Surrogate-model predictions

According to ML-estimated r2SCAN+rVV10, a fcc Al(100)/rhombohedral MgB<sub>9</sub>N(0001) junction (remark: this method failed a lab check: work of separation) has a separation work of 2.16 J/m².

At the ML-estimated r2SCAN+rVV10 level, a hexagonal SrCuAs(10-10)/rhombohedral KSmS<sub>2</sub>(10-14) junction shows a separation work of 0.94 J/m².